ML estimates (not calculations).

With ML-r2SCAN+rVV10, we obtain for ML bismuth selenide on a cobalt(0001) electrode a work per unit area to rigidly separate the interface of 1.94 J m⁻².
With ML-r2SCAN+rVV10 with HSE06 band edges, we obtain for an orthorhombic barium zinc oxysulfide (010)/tetragonal Sr4As2O(001) heterostructure a valence band offset (BaZnOS relative to Sr4As2O) of -2.00 eV.
Calculations on Rb2AgNpBr6 (rubidium silver neptunium bromide) (P-1) with ML-DFT-r2SCAN yield a formation energy from the elements of -1.65 eV per atom.
Calculations on Mg30ZnCdO32 (magnesium zinc cadmium oxide) (P4/mmm) with ML-r2SCAN+U yield a formation energy from the elements of -2.94 eV per atom.
Calculations on Ca3MgTi2Sn3O14 (P42/m) with ML-DFT-r2SCAN yield a formation energy from the elements of -2.74 eV per atom.
Calculations on amorphous B70Si25Ge5 oxide with ML-r2SCAN with HSE06's shift (remark: a learned potential made the glass; this method failed a lab check) yield an estimated Tauc gap of 7.15 eV.
Calculations on Cu3Au(111) on top of Al-terminated lithium aluminate (101) (γ-LiAlO2 type) with ML-r2SCAN+rVV10 with HSE06 band edges yield a φBn of 3.36 eV.
With ML-DFT-r2SCAN, we obtain for La2NiPdTi (P21/m) an estimated band gap Eg of 0.00 eV.
Calculations on CaWO4 (calcium tungsten oxide) (Cmcm) with ML-r2SCAN+U yield an orientation-averaged linear expansion coefficient α(300 K) of 9.1 ppm/K.
Calculations on a-Si0.55Mg0.35B0.1Ox with ML-r2SCAN+rVV10 (remark: a learned potential made the glass) yield a modulus of elasticity in tension of 78 GPa.
With ML-RPBE, we obtain for the (01-12) surface of RuNi4Ge2 (R-3m) a RPBE adsorption energy of S of -1.50 eV.
Calculations on the (100) surface of AgFe(SeO3)2 (Pna21) with ML-r2SCAN+U+rVV10 yield an E_vac − E_VBM of 6.90 eV.
Calculations on K2Zr3Se18 (potassium zirconium selenide) (P21) with ML-DFT-r2SCAN yield an elastic shear modulus of 9.0 GPa.
Calculations on the (101) C20H24CdCl2N4O10 surface (P-1) (from the bulk band edges) with ML-r2SCAN+rVV10 yield an E_vac − E_VBM of 6.18 eV.
Calculations on KTi8O16 (potassium titanium oxide) (P-1) with ML-DFT-r2SCAN yield a formation energy from the elements of -3.25 eV per atom.
Calculations on ordered CaTe0.5S0.5 (P-62m) with ML-r2SCAN+rVV10 yield a bulk modulus B of 49.3 GPa.